crystal, symmetry, functional, predicted band gap [eV]
Ga3S7, P21, ML-HSE06, 2.60
B2 Co3 Fe4, #141, ML-HSE06, 0.00
Br7 Ce2 Rb1, #62, ML-HSE06, 4.29
Ge1 Mg4 P8 Si3, #82, ML-HSEsol, 2.12
C15H13NO5S, P1, ML-HSE06, 3.55
Na2 O8 Rb2 S1 Se1, #14, ML-HSE06, 6.06
Bi1 Na1 Ra2 Se4, #42, ML-HSE06, 1.70
Cd1 O3 Sr2, #71, ML-HSE06, 2.92
Ga1 Mo3 N5, #11, ML-HSE06, 0.00
Cd12 In1 N1 Te15 Zn3, #160, ML-HSEsol, 1.01
Ca1 Fe2 O6 Ti1, #14, ML-HSE06, 3.41
Al1 Ba1 Cu1 F11 Zn2, #44, ML-HSE06, 4.80
C19H14N4OS, P-1, ML-HSE06, 3.02
Ir3 O14 Pb4 Pt1, #53, ML-HSE06, 0.00
H1 K1 O9 P2 Zr2, #11, ML-HSE06, 6.10
Al4 H3 N5, #14, ML-HSE06, 4.83
PdW4O8, P63mc, ML-HSE06, 0.88
Ge1 O4 Pb1, #88, ML-DD-r²SCANH with spin-orbit coupling, 1.83
Hf3Th2ZrBr24, P21/m, ML-HSE06, 3.63
O6 Sc1 Sn1 Sr2, #225, ML-HSE06, 0.00
F1 S1 Zn1, #166, ML-HSE06, 2.78
Hf2SbPS2, Imm2, ML-HSE06, 0.00
Cr1 Rh6 Sn1, #123, ML-HSE06, 0.00
I5 In1 K4, #79, ML-HSE06, 3.50
Co1 Ir3, #123, ML-HSE06, 0.00
Bi4 La2 Mn1 Pd3, #115, ML-HSE06, 0.00
Bi2 La6 Zn1, #189, ML-HSE06, 0.00
Hg2H2O, P-3m1, ML-HSE06, 0.42
Li2 S1 Se2 Si1, #36, ML-HSE06, 3.59
K2ZnO(O2), Cc, ML-GW (G0W0@HSE06), 5.61
As8 Ga4 Ni4 Pd3 Ti3, #44, ML-HSE06, 0.00
H1 I3 O8, #14, ML-HSE06, 4.22